Approximate values from a learned model

ML-r2SCAN+rVV10 run on MgMoO4(010)/SnO2(110) interface finished: minimum atom–atom distance between film and substrate = 2.00 Å
ML-r2SCAN+rVV10 run on MoSi2(001)/Hf3Ge(100) interface, fit 2 finished: minimum atom–atom distance between film and substrate = 2.50 Å
ML-r2SCAN+rVV10 run on Au(110)/HfSe3(001) interface finished: minimum atom–atom distance between film and substrate = 2.62 Å
ML-r2SCAN+rVV10 run on Fm-3m Cu(100) on Fm-3m NaF(100) finished: minimum atom–atom distance between film and substrate = 2.47 Å
ML-r2SCAN+rVV10 run on P63/mcm Hf5Si3(0001) on Cmcm ZrTe5(010) finished: minimum atom–atom distance between film and substrate = 2.73 Å
ML-r2SCAN+rVV10 run on Pm-3m K3OI(100) on P-4m2 InGaP2(100) [zincblende (110)] finished: minimum atom–atom distance between film and substrate = 1.84 Å
ML-r2SCAN+rVV10 run on P-4m2 AlInAs2(001) [zincblende (100)] on P4mm PbTiO3(100) finished: minimum atom–atom distance between film and substrate = 2.20 Å
ML-r2SCAN+rVV10 run on LiI(100)/PbI2(0001) [4H polytype] interface finished: minimum atom–atom distance between film and substrate = 3.66 Å
ML-r2SCAN+rVV10 run on MgTiO3(01-12)/CdF2(110) interface finished: minimum atom–atom distance between film and substrate = 1.94 Å
ML-r2SCAN+rVV10 run on Al(110)/ScNiSb(110) interface finished: minimum atom–atom distance between film and substrate = 2.40 Å
ML-r2SCAN+rVV10 run on LaGa2(10-11)/KBr(110) interface finished: minimum atom–atom distance between film and substrate = 2.97 Å
ML-r2SCAN+rVV10 run on Fm-3m KF(100) on P21/m TaSe3(10-1) finished: minimum atom–atom distance between film and substrate = 3.13 Å